{"compound": "rhombohedral MgSr₄Se₅", "space_group": "R3m", "method": "ML-r²SCAN+rVV10 shifted to the HSE06 gap", "limiting efficiency of a 0.5-micrometre-thick solar cell based on the direct absorption spectrum [%]": 1.8}
{"compound": "GaAs/In₀.₁₂₅Al₀.₂₅Ga₀.₆₂₅P heterojunction, pseudomorphic on InP(001)", "method": "ML-HSE06 + SOC", "estimated band gap of In₀.₁₂₅Al₀.₂₅Ga₀.₆₂₅P [eV]": 1.21}
{"compound": "monoclinic LiPaUO₆", "space_group": "C2/m", "method": "ML-r²SCAN + SOC", "spin splitting of the conduction band [meV]": 0.0}
{"compound": "orthorhombic OsP₁₀", "space_group": "Cmc2₁", "method": "ML-r2SCAN meta-GGA", "double refraction": 0.246}
{"compound": "tetragonal Zr₂ZnAs", "space_group": "P4/nmm", "method": "ML-r2SCAN meta-GGA", "imaginary dielectric function ε2 (interband only) at 1 eV": 25.5}
{"compound": "tetragonal NaPuZrO₄(SO₄)", "space_group": "I-4", "method": "ML-r2SCAN meta-GGA", "CB1–CB2 separation within the CBM spin channel [eV]": 0.07}
{"compound": "orthorhombic Nd₃Ge₂SbPb₂O₁₅", "space_group": "Pnma", "method": "ML-r²SCAN shifted to the HSE06 gap", "E_onset (direct absorption, α = 10/μm) [eV]": 4.10}
{"compound": "Ac2InRhO6", "space_group": "P21/c", "method": "ML-r2SCAN meta-GGA", "single-crystal elastic constant C44 [GPa]": 67.8}
{"compound": "tetragonal Y₃Ir₅Ga₂", "space_group": "P4/mbm", "method": "ML-r2SCAN meta-GGA", "cohesive energy [eV/atom]": 6.16}
{"compound": "tetragonal Hf₄AgZn₃", "space_group": "I4/mmm", "method": "ML-r2SCAN meta-GGA", "ρλ along the most favorable axis [×10⁻¹⁶ Ω m²]": 17.6}
{"compound": "Ba2Pd3Sb2", "space_group": "R3m", "method": "ML-r2SCAN meta-GGA", "DOS(EF) [per eV per atom]": 0.487}
{"compound": "SrGaAsO", "space_group": "P63mc", "method": "ML-r²SCAN + SOC", "spin splitting of the conduction band [meV]": 0.1}